ML-r²SCAN gives Mo₆₇Al₂₇N₆ glass (at.%) (remark: a learned potential made the glass) a mass density (ρ) of 7.96 g/cm³.
ML-r²SCAN gives Ge₅₄Te₁₅Se₃₁ glass (at.%) (remark: a learned potential made the glass) a static dielectric constant of 24.5.
ML-r2SCAN+rVV10 with HSE06 band edges predicts that a sulfur antisite on the cesium site (S_Cs) in AgCsS (P4/nmm) (Δμ at the growth limit of lowest defect ΔHf) (remark: further charges may be stable) has a formation energy for EF in the middle of the band gap of 1.56 eV.
ML-HSE06 + spin-orbit coupling predicts that the junction between AlSb and In₀.₆₈₇₅Al₀.₃₁₂₅As₀.₃₇₅P₀.₆₂₅, strained to GaSb (001) (remark: this method failed a lab check) has a valence band lineup (AlSb measured from In₀.₆₈₇₅Al₀.₃₁₂₅As₀.₃₇₅P₀.₆₂₅) of 0.38 eV.
ML-r²SCAN gives Ba2AuSn3 (Fmmm) a bulk modulus of 41.9 GPa.
ML-r2SCAN+rVV10 predicts that the (001) surface of β-NaOH·4H₂O has an IP of 6.03 eV.
ML-r2SCAN with HSE06's shift predicts that Ge₃₁P₈Te₂₀S₄₁ glass (at.%) (remark: a learned potential made the glass; this method failed a lab check) has an estimated Tauc gap energy ET of 1.06 eV.
ML-r2SCAN+rVV10 with HSE06 band edges gives trigonal Si₃N₄(101̄0) deposited on trigonal MgAl₂C₂(101̄1) a valence band lineup (Si₃N₄ measured from MgAl₂C₂) of -2.03 eV.